Estimated by a model fitted to DFT

We ran ML-predicted r2SCAN+rVV10 on tetragonal CoPt(001) on a tetragonal HfO2(101) substrate (remark: this method failed a lab check: work of separation) and found that its separation work is 1.73 J/m2.
We ran ML-predicted r2SCAN+rVV10 on P4/mbm Hf3Si2(110) on Cmcm Fe3Al2Si4(001) and found that its separation work is 4.25 J/m2.
When Sb(0001) on TeO2(101) (paratellurite structure) is calculated with ML-predicted r2SCAN+rVV10 (remark: this method failed a lab check: a work of adhesion's change between two substrates), the ideal work of separation (W_sep) is 0.24 J/m2.
When Cd(0001) on Ta-ended Ta2AlC(0001) (211 MAX structure) is calculated with ML-predicted r2SCAN+rVV10 (remark: this method has passed no lab check, and failed one on pairs that react), the ideal work of separation (W_sep) is 3.09 J/m2.
We ran ML-predicted r2SCAN+rVV10 on tetragonal Sr4P2O(001) on a trigonal MgBr2(0001) substrate and found that its separation work is 0.27 J/m2.
When tetragonal Pd4S(100) on a cubic HfMo2(110) substrate is calculated with ML-predicted r2SCAN+rVV10, the separation work is 5 J/m2.
When orthorhombic Zn2PN3(100) on a cubic GaP(110) substrate is calculated with ML-predicted r2SCAN+rVV10, the separation work is 0.99 J/m2.
We ran ML-predicted r2SCAN+rVV10 on orthorhombic PtGe2(110) on a rhombohedral KLuS2(10-14) substrate (remark: this method failed a lab check: work of separation) and found that its separation work is 0.55 J/m2.
When Pnma SnSe(100) on Pbca ZnSb(001) is calculated with ML-predicted r2SCAN+rVV10, the separation work is 0.29 J/m2.
When Cmc21 SrBi2Ta2O9(100) on Pnma NdScO3(101) is calculated with ML-predicted r2SCAN+rVV10, the separation work is 1.96 J/m2.
When F-43m ZnTe(110) on R-3 Ba2BiSbO6(0001) is calculated with ML-predicted r2SCAN+rVV10, the separation work is 0.4 J/m2.
When Pm-3m CoAl(110) on F-43m InP(100) is calculated with ML-predicted r2SCAN+rVV10 (remark: this method failed a lab check: work of separation), the separation work is 2.47 J/m2.
We ran ML-predicted r2SCAN+rVV10 on F-43m SiGe(110) on P63/mmc WSe2(0001) and found that its separation work is 0.29 J/m2.
When orthorhombic Cu2SnTe3(010) on a rhombohedral KSmS2(10-14) substrate is calculated with ML-predicted r2SCAN+rVV10 (remark: this method failed a lab check: work of separation), the separation work is 0.38 J/m2.
When P-6m2 ZrTe(10-10) on Fm-3m YSb(100) is calculated with ML-predicted r2SCAN+rVV10, the separation work is 0.44 J/m2.
When P21/c Co2Al9(001) on Pm-3m BaZrO3(100) is calculated with ML-predicted r2SCAN+rVV10 (remark: this method failed a lab check: work of separation), the separation work is 1.83 J/m2.